The following values are all machine-learning estimates of the named functional's results, rather than calculations or measurements. Some random noise has been added.

Note that the ML-predicted HSE06 neutral binding energy (referenced to the two isolated neutral defects, positive if pairing is favoured) for a single F atom replacing O with the Ta-on-Ti substitution as its nearest neighbour in anatase TiO2 is about 0.5 eV.
Within ML-predicted HSE06, the defect-pair binding energy (all species neutral, positive for attraction) for a single Sn atom replacing N in the first coordination shell of an extra Mn atom between lattice sites in orthorhombic Si2N2O comes to 4.85 eV.
Note that the ML-predicted HSE06 binding energy (separated minus paired, all defects neutral) for the defect formed when a vacant N site captures one Fe atom in an interstitial position in Si3N4 (P63/m) is 4.1 eV.
Evaluating the neutral-pair binding energy (positive when the pair is more stable than its separate neutral parts) for O on the P sublattice and one F atom in an interstitial position side by side in zinc-blende GaP with ML-predicted HSE06 gives about 2.85 eV.
Question: For a vacancy on the O sublattice with one Bi atom in place of a host Hf atom as its nearest neighbour in polar orthorhombic HfO2, what is the neutral-state binding energy in ML-predicted HSE06? Answer: about 1.98 eV.
As for the Nb_Hf substitutional defect with Au on the Hf sublattice as its nearest neighbour in polar orthorhombic HfO2, the neutral complex binding energy with ML-predicted HSE06 comes out at 4.25 eV.
